Rh5PdP (P4/mmm) by ML-r²SCAN (remark: without LO-TO splitting) -> highest-frequency Γ mode without LO–TO splitting 342 cm^-1
CaBe(CO3)2 (P-421m) by ML-r²SCAN (remark: without LO-TO splitting) -> highest-frequency Γ mode without LO–TO splitting 1568 cm^-1